Calculated results with some random noise added

zinc-blende BN, Ta interstitial migration, charge state +2, unpaired electrons: 1 by approximate r²SCAN -> Em (3D) 2.14 eV
2H-WSe₂ (space group P6₃/mmc), H in an interstitial position (Hᵢ) by approximate HSE06 -> (+1/0) CTL above the VBM 0.79 eV
diamond cubic Si (space group Fd-3m), Bi on Si's site next to C on Si's site by approximate HSE06 -> (0/-1) CTL below the CBM 0.12 eV
bixbyite Sc₂O₃, Cu interstitial migration, charge state +2, unpaired electrons: 1 by approximate HSE06 -> Em (3D) 0.45 eV
C (space group Fd3̄m), O–B defect pair (O_C–B_C) by approximate HSE06 -> Eb (positive if bound) for B_C⁻¹ + O_C⁰ ⇌ (B_C–O_C)⁻¹ 1.18 eV
baddeleyite-type HfO₂, vacancy–Ba defect pair (Va_O–Ba_Hf) by approximate HSE06 (remark: at or just beyond a band edge in HSE06) -> (-3/-4) CTL below the CBM -0.3 eV
AlN, Zr–Si defect pair (Zr_Al–Si_Al) by approximate HSE06 -> Eb (positive if bound) for neutral pair from neutral constituents 0.61 eV
CaF2 (space group Fm-3m), Na on Ca's site next to interstitial H by approximate HSE06 -> Eb (positive if bound) for Na_Ca⁰ + Hᵢ⁺¹ ⇌ (Na_Ca–Hᵢ)⁺¹ 0.99 eV
monoclinic ZrO₂, H interstitial migration, charge state -1 by approximate HSE06 -> migration energy in the (1 0 0) plane 1.29 eV
4H-SiC, vacancy–C defect pair (Va_Si–C_Si) by approximate HSE06 (remark: C_Si–v_Si can rearrange into a lower defect; v_Si can rearrange into a lower defect) -> Eb (positive if bound) for C_Si⁰ + Va_Si⁻³ ⇌ (C_Si–Va_Si)⁻³ 0.12 eV
monoclinic Ga₂O₃, Zn–N defect pair (Zn_Ga–N_O) by approximate HSE06 (remark: the host may rearrange around N_O–Zn_Ga(+4)) -> (+4/+3) CTL above the VBM 0.47 eV
wurtzite GaN (space group P63mc), O on N's site next to Si on Ga's site by approximate HSE06 -> Eb (positive if bound) for O_N⁺¹ + Si_Ga⁺¹ + 2 e⁻ ⇌ (O_N–Si_Ga)⁰ -0.53 eV